ML-HSE predicts that the monoclinic LiSr2Fe2N3 (110) surface in C2/c (from the bulk band edges) has an ionization potential of 2.66 eV. ML-r²SCAN+rVV10 gives RbGeH in P21/m a hole mass of 0.84 m_e. ML-r²SCAN gives monoclinic TlBSe3 in Cc (remark: without LO-TO splitting) a highest zone-center phonon frequency of 647 cm⁻¹. an ML model of the study of a defect (r²SCAN, against HSE06's band edges) predicts that N on O's site in HgZn3O4 in Pmn21 (remark: further charges may be stable) has a defect's formation energy in mid-gap, under the growth that favours it of 4.42 eV. ML-HSE06 + spin-orbit coupling gives GaAs0.8125P0.1875/In0.5Al0.125Ga0.375P on GaAs(001) (remark: this method failed a lab check) a hole barrier from the first layer into the second of 0.48 eV. ML-r²SCAN+rVV10 with HSE06 band edges predicts that the point defect Eu(Ge) in triclinic ordered GeSe0.75S0.25 in P-1 (under the most favorable growth conditions for the defect) (remark: further charges may be stable) has a formation energy with Fermi level in mid gap of 0.73 eV. ML-PBE0 predicts that triclinic Pd3SrSc8F32 in P1 has a static dielectric constant of 8.7. ML-DD-RSH-CAM gives Sm on Cu's site in CuC2N3 in Cmcm (remark: further charges may be stable; 4f levels left out) a transition level above valence band (+1/0) of 3.09 eV. ML-r²SCAN predicts that monoclinic PdPo7O16 in C2 has a bulk modulus of 76 GPa. ML-r²SCAN gives a dilute Ga solute in V in Pm-3n a heat of solution from its element of -0.98 eV. ML-r²SCAN predicts that triclinic Al2MoO6 in P-1 has an electronic permittivity of 3.68. ML-r²SCAN gives the neutral point defect V(La) in tetragonal LaAlSn in I41md (at the La-rich extreme) a formation energy of 3.50 eV. ML-r²SCAN+rVV10 predicts that trigonal CoTeSe in P3m1 has a predicted band gap of 0.00 eV. ML-HSE predicts that the (100) surface of tetragonal potassium tetrafluoropalladate(II) in P4/mmm (from the bulk band edges) has an ionization potential of 5.67 eV. ML-r²SCAN gives tetragonal ordered Zr2.5Ti0.5Al2 in P4/mmm a predicted band gap of 0.00 eV. ML-r²SCAN predicts that the triclinic TlPO4·H2O (1-11) surface in P-1 has a surface energy of 0.45 J/m². ML-r²SCAN gives Co2SnBi4AsO12 in R3 a bulk modulus of 108 GPa. ML-r²SCAN+D3 predicts that non-crystalline Ga0.04Si0.35Te0.61 (remark: a learned potential made the glass) has a formation energy of -0.02 eV/atom. ML-r²SCAN predicts that BaCaNBr in R3m has a hole mass of 7.5 m_e. ML-r²SCAN, quasi-harmonic to first order predicts that monoclinic HgNiS2 in C2/c has a mean linear thermal expansion at 300 K by r2SCAN of 13.3 10⁻⁶/K. ML-RPBE predicts that the orthorhombic UCr2P4Ir4 (041) surface in Cmmm has an adsorption energy of COOH by RPBE of -1.10 eV. ML-r²SCAN gives non-crystalline Ta0.68Y0.2Sc0.07Si0.05O2.205 (remark: a learned potential made the glass) a predicted gap with tail states of 3.77 eV. ML-r²SCAN predicts that ZrZn2 in contact with CdZnTe2(110) has an interface energy of 0.61 J/m². ML-r²SCAN gives orthorhombic NbSn3 in Cmce a formation energy of -0.03 eV per atom. ML-r²SCAN predicts that Ti2Ni9Al in P4/mmm has a formation energy of -0.45 eV per atom. ML-r²SCAN+rVV10 predicts that triclinic TaH12C6N6O6 in P-1 has a shear modulus of 8.9 GPa. ML-r²SCAN predicts that the monoclinic BaSrCoN2 (20-1) surface in C2/m has a surface energy of 0.49 J/m². ML-r²SCAN+rVV10 with HSE06 band edges gives P63mc ZnO(0001)A on P63/mmc WSe2(0001), fit 2 a valence offset (film less substrate) of -0.74 eV. ML-r²SCAN+rVV10 gives non-crystalline Ge0.47Sb0.19Te0.34 (remark: a learned potential made the glass) a formation energy of 0.10 eV/atom. ML-r²SCAN+rVV10 predicts that non-crystalline In0.55Te0.36Se0.09 (remark: a learned potential made the glass) has a Young's modulus of 32.4 GPa. ML-r²SCAN with HSE06's shift predicts that amorphous Sn45Ni35Mg20 oxide (remark: a learned potential made the glass; this method failed a lab check) has a predicted Tauc gap of 2.73 eV. an ML model of the study of a defect (r²SCAN+rVV10, against HSE06's band edges, with one trapped carrier's self-interaction removed) predicts that the point defect P(Cr) in rhombohedral Cr7O6H30 in R-3 (remark: further charges may be stable) has a defect's formation energy in mid-gap, under the growth that favours it of 1.76 eV.